The numbers that follow are not calculations or measurements: all are machine-learned estimates of what the specified method would give. Some random noise has been added.

Here the film-substrate work of separation (including relaxation, with the impurity remaining on the surface where it is more stable) for an overlayer of Au(001) on TiN(001) (rock salt structure) with B at a coverage of 0.80 ML at the buried interface (remark: this method has passed no lab check, and failed one on pairs that react) is given by ML-r2SCAN+rVV10 as about 1.9 J/m².
Evaluating the film-substrate work of separation (including relaxation, with the impurity remaining on the surface where it is more stable) for Pd(001) on PbF2(111) (fluorite structure) with 1.3e15 S atoms per square centimetre trapped beneath the film (remark: not checked against measurements) with ML-r2SCAN gives 0.07 J/m².
In this work, the work of separation (relaxed separated slabs minus the joined interface, per unit area, with the impurity on its preferred side) for an interface holding 1.0e15 atoms/cm² of Cl between CuAu(101) and Zr-ended aluminium diboride-type ZrB2(0001) (remark: this method has passed no lab check, and failed one on pairs that react) at the ML-r2SCAN+rVV10 level is 0.4 J/m².
Note that the ML-HSE06 pairing energy (isolated neutral defects minus neutral pair, positive if bound) for substitutional Te on the As site and a single Mo interstitial on neighbouring sites in zinc-blende GaAs is 0.3 eV.
Modelling a single Ti vacancy and the La_Ti substitutional defect side by side in rutile TiO2 with ML-HSE06, one finds that the pair binding energy (energy of the isolated neutral defects minus that of the neutral pair) is 1.7 eV.
What does ML-HSE06 give for the neutral binding energy (referenced to the two isolated neutral defects, positive if pairing is favoured) of substitutional Be on the B site adjacent to substitutional Te on the As site in BAs (F-43m)? 2.7 eV.
With the ML-r2SCAN functional, the interface segregation energy (lowest-energy interface site minus semiconductor bulk site) for an interstitial Fe atom at the interface of SiGe(110) with an overlayer of TaSi2 (CrSi2 type) (remark: an idealized interface) works out to -2.60 eV.
Modelling an extra Mo atom between lattice sites as a nearest neighbour of a substitutional Sc atom in silicon with ML-HSE06, one finds that the neutral complex binding energy is 2.4 eV.
[ML-r2SCAN] The relaxed interfacial work of separation for Au(111) on Nb-ended aluminium diboride-type NbB2(0001) with 14.0 atoms of S per square nanometre between them (remark: not checked against measurements) is about 0.63 J/m².
Method: ML-r2SCAN; property: solute segregation energy (energy with the dopant at its preferred interface site less that with it in the semiconductor); structure: one Ag atom in an interstitial position in the interfacial region of TiSi2/Ge(001) (remark: an idealized interface); value: -2.12 eV.
